Estimated by a model fitted to DFT

monoclinic ZrO2, Cl substituting for O and the Ag_Zr substitutional defect on neighbouring sites by estimated HSE06 (remark: shallow levels aren't counted) => transition level above valence band (+3/+1) 0.69 eV
bulk 2H-WSe2, K replacing a W atom beside Ge on the W site by ML-predicted HSE06 => energy released by the reaction Ge_W(-2) + K_W(-1) → Ge_W–K_W(-3) 0.17 eV
θ-Al2O3, nearest-neighbor pair of interstitial Fe and Sc in place of one Al atom by ML-predicted HSE06 (remark: shallow levels aren't counted) => (+1/0) level measured from the valence band maximum 4.23 eV
zinc-blende ZnS [F-43m], Ag on Zn's site next to Te on S's site by surrogate HSE06 => fixed-charge binding energy for Ag_Zn(0) + Te_S(+1) → Ag_Zn–Te_S(+1) 0.83 eV
h-BN [P63/mmc], La on B's site next to Zr on B's site by ML-predicted HSE06 (remark: shallow levels aren't counted) => +1/0 level below the conduction band minimum 1.92 eV
monoclinic HfO2 [P21/c], F_i-Li_i complex by ML-predicted HSE06 => binding energy of the pair in charge state -2 0.16 eV
rock-salt MgO, Co(i) in the +2 charge state by ML-r2SCAN => hopping barrier for long-range diffusion 0.52 eV
orthorhombic Si2N2O, B on Si's site next to Hf on Si's site by ML-estimated HSE06 (remark: shallow levels aren't counted) => transition level above valence band (+1/0) 0.35 eV
4H-SiC [P63mc], Be on Si's site next to vanadium (V, which isn't a vacancy) on Si's site by surrogate HSE06 => E_bind for (Be(Si)–vanadium(Si))′′ from Be(Si)′′ + vanadium(Si)^{×} (positive = bound) 0.31 eV
rutile SnO2, Si in place of one Sn atom beside substitutional Hf on the Sn sublattice by ML-predicted HSE06 => binding energy (positive if they attract) (Fermi level at mid-gap) 0.16 eV
diamond-cubic Ge [Fd-3m], phosphorus replacing a germanium atom next to sulfur in place of one germanium atom by surrogate HSE06 (remark: shallow levels aren't counted) => transition level above valence band (+1/-1) 0.74 eV
diamond, single Al atom replacing C immediately neighbouring an interstitial Cu atom by ML-estimated HSE06 => binding energy (positive if they attract) (Al_C(-1) + Cu_i(0) → Al_C–Cu_i(-1)) 0.4 eV
GeO2, +3 state of interstitial Pd, α-quartz by ML-r2SCAN => diffusion barrier 0.77 eV
HfSiO4 [I41/amd], Nb migration by the interstitial mechanism, zircon-type, charge +2 by ML-r2SCAN => migration energy 1.09 eV
Y2O3 [Ia-3], migration of interstitial chlorine, bixbyite, charge -1 by ML-r2SCAN => energy barrier for diffusion (excluding formation) 1.54 eV
InGaZnO4 [P2/m], mobile interstitial Si in the +2 charge state, ordered crystalline by estimated r2SCAN => kinetic barrier to long-range diffusion 1.26 eV
HfZrO4 [Pc], first-neighbour pair formed by a single C atom replacing O and Mn at an interstitial site, an ordered alloy by ML-HSE06 (remark: shallow levels aren't counted) => thermodynamic -2/-3 level above the valence band 4.93 eV
CuAu-type In₀.₅Ga₀.₅As, vanadium interstitial complexed with tellurium incorporated on the arsenic sublattice, alloy in an ordered configuration by ML-estimated hybrid DFT (HSE06) => binding energy of the complex (neutral pair from neutral constituents, positive = bound) -0.1 eV
Cu2O [Pn-3m], diffusing Co interstitials with charge +3, cuprite by ML-estimated HSE06 => activation energy for migration 0.84 eV
wurtzite AlN, Ga_Al-Sb_Al pair by ML-predicted HSE06 => binding energy at E_F = mid-gap 0 eV
SiO2 [P3221], Hf migration by the interstitial mechanism, α-quartz, charge +1 by ML-estimated HSE06 => migration barrier 1.05 eV
wurtzite GaN, Li on Ga's site next to Na on Ga's site by ML-HSE06 (remark: shallow levels aren't counted) => location of ε(-1/-2) above the valence band edge 1.58 eV
Ga2O3, vacancy-assisted Nb on Ga sites (with V_Ga) with charge -2, β-phase by ML-predicted HSE06 => migration barrier 2.5 eV
wurtzite BeO, B on the Be site next to In replacing a Be atom by ML-predicted HSE06 => charge-conserving binding energy for B_Be(+1) + In_Be(+1) → B_Be–In_Be(+2) -0.5 eV
rhombohedral LaAlO3, Li_i interstitial beside Mg substituting for Al by ML-HSE06 => defect-pair binding energy for Mg_Al(+1) + Li_i(+1) → Mg_Al–Li_i(+2) 0.11 eV
ZrSiO4 [I41/amd], La on Zr's site next to interstitial Cl by ML-estimated HSE06 => fixed-charge binding energy for La_Zr(-1) + Cl_i(+1) → La_Zr–Cl_i(0) 0.79 eV
zinc-blende AlAs [F-43m], Nb-on-Al substitution adjacent to Sc substituting for Al by ML-HSE06 => binding energy (positive if they attract) (between neutral defects) 0.14 eV
zinc-blende SiGe [F-43m], extra Ge atom between lattice sites and Au occupying one Ge site on neighbouring sites, an ordered alloy by surrogate HSE06 (remark: shallow levels aren't counted) => +1/0 level, VBM-referenced 0.51 eV
A-La2O3, nearest-neighbour pair of an extra Cu atom between lattice sites and the F_O substitutional defect by ML-HSE06 => association energy for F_O(+1) + Cu_i(-1) → F_O–Cu_i(0) 0.43 eV
SnO [P4/nmm], Mn migration by the interstitial mechanism, tetragonal, charge +3 by surrogate r2SCAN => rate-limiting migration barrier 0.68 eV
β-Si3N4 [P63/m], C on Si's site next to Y on Si's site by ML-HSE06 (remark: shallow levels aren't counted) => +1/0 thermodynamic level (from VBM) 0.49 eV
TaN [P-6m2], P migration by the vacancy mechanism, WC-type, on Ta's site, paired with a vacancy of Ta by ML-predicted r2SCAN => rate-limiting migration barrier 3.33 eV